Surrogate-model predictions

Calculations on the Fe-P pair (Fe_Si–P_Si) in hafnium(IV) silicate (I4₁/amd) with estimated HSE06 hybrid DFT (remark: shallow levels aren't counted) yield a transition level below conduction band (+3/+2) of 7.08 eV.

Calculations on interstitial As (Asᵢ) diffusion in gallium sesquioxide (C2/m) (β-phase, charge state +1) with ML-HSE06 hybrid DFT yield a migration barrier of 0.45 eV.

Calculations on the Mg-H pair (Mg_Si–Hᵢ) in elemental silicon with ML-predicted HSE06 hybrid DFT yield a binding energy (positive if they attract) (Mg_Si(0) + H_i(+1) → Mg_Si–H_i(+1)) of 1.27 eV.

With estimated HSE06 hybrid DFT, we obtain for the Mo-vacancy pair (Mo_La–Va_O) in hexagonal lanthanum sesquioxide (P3̄m1) a binding energy (positive if they attract) (Mo_La(+1) + v_O(+2) → Mo_La–v_O(+3)) of 0.23 eV.

With ML-estimated HSE06 hybrid DFT, we obtain for C on Al's site next to a vacancy of N in wurtzite AlN (P63mc) a binding energy (positive if they attract) (C_Al(-1) + v_N(-1) → C_Al–v_N(-2)) of 3.45 eV.

Calculations on interstitial Se (Seᵢ) diffusion in aluminum(III) oxide (R3̄c) (corundum, charge state -2) with surrogate r2SCAN meta-GGA yield a migration barrier of 2.11 eV.

Calculations on vacancy-mediated Nb diffusion on the C sublattice in carbon (Fd3̄m) (diamond-cubic, charge state -1) with estimated r2SCAN meta-GGA yield a migration barrier of 9.04 eV.

With surrogate HSE06 hybrid DFT, we obtain for the Y-F pair (Y_In–Fᵢ) in CuAu-type In₀.₅Ga₀.₅As (chemically ordered alloy) (remark: shallow levels aren't counted) a transition level above valence band (+1/-1) of 0.1 eV.